| formula | space group | functional | tensile modulus [GPa] |
|---|---|---|---|
| tetragonal Ba2SrAu2 | P4/mbm | ML-DFT-r2SCAN | 29.4 |
| monoclinic Ba3Ag2P4 | C2/m | ML-r²SCAN+rVV10 | 74 |